A fitted model's guesses for possibly hypothetical materials (not simulated directly)

At the ML-DFT-r2SCAN level, the (11-21) surface of Ta6ON2 in P-31m shows an electron work function of 4.17 eV.

At the ML-DFT-r2SCAN level, the (112) face of AgMnPd2 in I4/mmm, no. 139 shows an electron work function of 4.54 eV.

At the ML-r²SCAN+D4 level, the (001) face of As3Gd3Ir5PtS11 in Cm, no. 8 shows an electron work function of 5.19 eV.

According to ML-DFT-r2SCAN, the (100) surface of Sc4IrAl in F-43m has an electron work function of 3.24 eV.